Estimates for ideal, clean interfaces

With ML-r2SCAN+rVV10, we obtain for P-6m2 LiPd(0001) on P63/mcm Hf5Al3N(10-10) a separation work of 3.83 J/m2.
With ML-r2SCAN+rVV10, we obtain for cubic MgO (100) covered by tetragonal Sr<sub>2</sub>Nb<sub>5</sub>O<sub>9</sub> (001) (remark: this method failed a lab check: work of separation) a separation work of 1.86 J/m2.
Calculations on rhombohedral CaCN<sub>2</sub> (01-12) covered by trigonal PbSb<sub>2</sub>O<sub>6</sub> (10-12) with ML-r2SCAN+rVV10 yield a separation work of 1.05 J/m2.
Calculations on hexagonal BaAg<sub>5</sub> (0001) covered by tetragonal Pa (110) with ML-r2SCAN+rVV10 yield a separation work of 2.49 J/m2.
With ML-r2SCAN+rVV10, we obtain for cubic HfB<sub>12</sub> (100) covered by cubic InTe (111) a separation work of 1.53 J/m2.
Calculations on W (110) (Im-3m) covered by hexagonal Ru<sub>2</sub>B<sub>3</sub> (10-10) with ML-r2SCAN+rVV10 yield a separation work of 5.4 J/m2.
Calculations on Ce (111) deposited on SrO-terminated SrTiO<sub>3</sub> (001) with ML-r2SCAN+rVV10 (remark: this method failed a lab check: a work of adhesion's change between two substrates) yield an ideal work of separation (W<sub>sep</sub>) of 1.56 J/m2.
With ML-r2SCAN+rVV10, we obtain for trigonal Co<sub>2</sub>AlSi<sub>2</sub> (0001) covered by tetragonal Zr<sub>2</sub>Si (101) a separation work of 3.55 J/m2.
Calculations on trigonal Nd<sub>2</sub>O<sub>2</sub>S (0001) covered by cubic CdS (111)A with ML-r2SCAN+rVV10 yield a separation work of 0.78 J/m2.
With ML-r2SCAN+rVV10, we obtain for rhombohedral PdCoO<sub>2</sub> (01-15) covered by hexagonal YbSi<sub>2</sub> (11-20) a separation work of 3.11 J/m2.
With ML-r2SCAN+rVV10, we obtain for Immm CsS(011) on I-42d CuGaS2(101) a separation work of 0.73 J/m2.
With ML-r2SCAN+rVV10, we obtain for Cmc21 Bi2SiO5(100) on P-43m Cu3TaS4(110) a separation work of 0.89 J/m2.